Estimated by a model fitted to DFT

{"compound": "FeNi(100)/CuCrO2(1-102) interface", "method": "ML-predicted r2SCAN+rVV10", "remark": "this method failed a lab check: work of separation", "work of interfacial separation [J m⁻²]": 1.58}
{"compound": "TiC(100)/TmTl(110) interface", "method": "ML-predicted r2SCAN+rVV10", "work of interfacial separation [J m⁻²]": 2.23}
{"compound": "Ta3AlC2(0001)/Pd3Sn(100) interface", "method": "ML-predicted r2SCAN+rVV10", "work of interfacial separation [J m⁻²]": 4.89}
{"compound": "Ce(001)/Ti-terminated Ti2SC(0001) (211 MAX type)", "method": "ML-predicted r2SCAN+rVV10", "remark": "this method has passed no lab check, and failed one on pairs that react", "work of separation (WoS) [J m⁻²]": 2.81}
{"compound": "ScNbO4(010)/cubic C(110) interface", "method": "ML-predicted r2SCAN+rVV10", "work of interfacial separation [J m⁻²]": 0.92}
{"compound": "Pm-3m TiRe(111) on Cmc21 Ag5SbS4(110)", "method": "ML-predicted r2SCAN+rVV10", "remark": "this method failed a lab check: work of separation", "work of interfacial separation [J m⁻²]": 2.99}
{"compound": "Pm-3m PrB6(111) on Cmcm SrSn(001)", "method": "ML-predicted r2SCAN+rVV10", "work of interfacial separation [J m⁻²]": 0.92}
{"compound": "PtAl(111)/PdTe(0001) interface", "method": "ML-predicted r2SCAN+rVV10", "work of interfacial separation [J m⁻²]": 3.11}
{"compound": "Ta2C(01-11)/MgTe(10-10) interface", "method": "ML-predicted r2SCAN+rVV10", "remark": "this method failed a lab check: work of separation", "work of interfacial separation [J m⁻²]": 1.16}
{"compound": "Im-3m K(100) on Pnma NaMgF3(101)", "method": "ML-predicted r2SCAN+rVV10", "remark": "this method failed a lab check: work of separation", "work of interfacial separation [J m⁻²]": 0.27}
{"compound": "MgCu2(100)/Mo2C(111) interface", "method": "ML-predicted r2SCAN+rVV10", "work of interfacial separation [J m⁻²]": 3.51}
{"compound": "Li3NbO4(110)/Ag2SO4(011) interface", "method": "ML-predicted r2SCAN+rVV10", "work of interfacial separation [J m⁻²]": 0.8}
{"compound": "I4/mmm Bi2O2Se(101) on Pc Ag2ZnSiS4(010)", "method": "ML-predicted r2SCAN+rVV10", "work of interfacial separation [J m⁻²]": 0.55}
{"compound": "YZn(100)/Sr2NI(0001) interface", "method": "ML-predicted r2SCAN+rVV10", "remark": "this method failed a lab check: work of separation", "work of interfacial separation [J m⁻²]": 0.57}
{"compound": "HgI2(001)/NaMgAs(001) interface", "method": "ML-predicted r2SCAN+rVV10", "work of interfacial separation [J m⁻²]": 0.4}
{"compound": "BeTe(110)/InGaSb2(100) [zincblende (110)] interface", "method": "ML-predicted r2SCAN+rVV10", "work of interfacial separation [J m⁻²]": 0.3}